Values estimated by a neural network for materials that may not exist (not calculations).

Al0.0625Ga0.9375As0.3125P0.6875/In0.0625Al0.9375As0.6875P0.3125 on GaAs(001); ML-HSE06+SOC (remark: this method failed a lab check); hole barrier from the first layer into the second 0.4 eV
LiCu6AgI8 in P1, triclinic; ML-r2SCAN+rVV10 (remark: without LO-TO splitting); top optical phonon 256 cm-1